To the reader: each result here is what a machine-learned model estimates the named functional would give, not a calculation or measurement. Some random noise has been added.

Applied to the Bi(0001)/fluorite-type CoSi2(110) interface after the addition of Cl at 1.57 monolayer coverage (remark: this method has passed no lab check, and failed one on pairs that react), ML-predicted r2SCAN+rVV10 gives the interfacial work of separation (both surfaces relaxed, impurity retained by the one that binds it more strongly) as 0.80 J/m2.
Question: For the Al3Sc(111)/Zr-terminated aluminium diboride-type ZrB2(0001) boundary decorated with H at a coverage of 0.88 ML (remark: not checked against measurements), what is the relaxed work of separation (cost per unit area of detaching the film, with the impurity on the more favourable face) in ML-predicted r²SCAN? Answer: 1.32 J/m2.
Density functional theory with ML-predicted r²SCAN puts the relaxed work of adhesion for an interface holding a sheet density of 7.5e14 O atoms per cm² between TiN(001) and rutile-type OsO2(110) (remark: not checked against measurements) at 1.88 J/m2.
The entry for the Ta(110)/ZrO2-terminated cubic perovskite-type BaZrO3(001) stack with an amount of H equivalent to 3/4 ML between the layers (remark: this method failed a lab check: a work of adhesion's change between two substrates) records the ML-predicted r2SCAN+rVV10 relaxed adhesion energy (work per area to split the interface, minimized over which surface keeps the impurity) as about 1.1 J/m2.
